Output of a DFT surrogate (not simulated directly)

[ML-DD-RSH-CAM] LuO4Ta in I41/a, W_{Ta} (remark: further charges may be stable): (+1/0) thermodynamic transition level above the valence band edge = 4.38 eV
[ML-r2SCAN+U] AgAuF9FeNi in R3m: effective mass (holes) = 6.5 m_e
[ML-r2SCAN+rVV10] CsCu3HfSe4 in P21/m: lattice contribution to the thermal conductivity at 300 K (directional average, single isotope per element, r2SCAN + BTE) = 0.62 W/(m K)
[ML-r2SCAN+rVV10 with HSE06 band edges] monolayer GaSe on Td-MoTe2 (remark: this method failed a lab check): Schottky barrier Φ_n = 1.35 eV
[ML-r2SCAN with HSE06 band edges] Ga4P3Sb in P-43m, V_{Ga}, in the growth that favours it most (remark: further charges may be stable): energy of defect formation with the Fermi level at the gap centre = 2.56 eV
[ML-r2SCAN+rVV10 with HSE06 band edges] Os(0001) on TiO2-ended SrTiO3(001) (cubic perovskite structure): Schottky barrier Φ_n = 0.44 eV
[ML-r²SCAN] Ca in P63/mmc, dilute Sn solute: ΔH_sol (elemental solute reference) = -1.50 eV
[ML-r2SCAN+rVV10] Cd2SeTe in R3m: conduction-band effective mass = 0.092 m_e
[ML-r2SCAN+rVV10 with HSE06 band edges] film of TiN(001) on MgWO4(−111): Schottky barrier Φ_n = 0.43 eV
[ML-r²SCAN] Ga2CoGe2 in P3121: average linear thermal expansion coefficient at 300 K = 14.9 ppm/K
[ML-r²SCAN] IrRu6V in P-6m2: modulus of rigidity = 183 GPa
[ML-r2SCAN+rVV10 with HSE06 band edges] film of Bi(0001) on Li-terminated LiAlO2(101): Schottky barrier Φ_n = 3.41 eV